compound, method, grain boundary segregation free energy [eV]
Mn impurity in Ti at T = 650 K, ML-r²SCAN, -0.2